Estimates for ideal, clean interfaces

Q: What does ML-r2SCAN+rVV10 give for Pb(111)/cubic C(100) (remark: this method failed a lab check: work of separation)?
A: The ideal work of separation is 2.52 J m-2.

Task: estimate the ML-r2SCAN+rVV10 result for Fe(110) in contact with BaWO4(001) (remark: this method failed a lab check: a work of adhesion's change between two substrates).
Answer: ideal work of separation 1.07 J m-2

Q: What does ML-r2SCAN+rVV10 give for V2B3(010)/ThRh3(100)?
A: The ideal work of separation is 7.15 J m-2.

Q: What does ML-r2SCAN+rVV10 give for MnPt(110)/Pt2Si(112)?
A: The ideal work of separation is 3.48 J m-2.

Task: estimate the ML-r2SCAN+rVV10 result for NdOCl(001)/YSF(10-10).
Answer: ideal work of separation 0.57 J m-2

Task: estimate the ML-r2SCAN+rVV10 result for P6/mmm BaAg5(0001) on P4/mmm CoPt(001).
Answer: ideal work of separation 2.62 J m-2

Q: What does ML-r2SCAN+rVV10 give for R-3m TlBiS2(0001) on P63/mmc LaSeF(0001)?
A: The ideal work of separation is 1.06 J m-2.

Q: What does ML-r2SCAN+rVV10 give for As2Te3(001)/CaI2(0001)?
A: The ideal work of separation is 0.19 J m-2.

Q: What does ML-r2SCAN+rVV10 give for Ti3SiC2(0001)/B6O(0001) (remark: this method failed a lab check: work of separation)?
A: The ideal work of separation is 4.86 J m-2.

Q: What does ML-r2SCAN+rVV10 give for P4bm Ba2TiSi2O8(110) on Pna21 ZnSiN2(100)?
A: The ideal work of separation is 1.58 J m-2.

Task: estimate the ML-r2SCAN+rVV10 result for PaIr3(110)/HoRh(100).
Answer: ideal work of separation 4.67 J m-2

Q: What does ML-r2SCAN+rVV10 give for ThTe(111)/W2C(010)?
A: The ideal work of separation is 3.77 J m-2.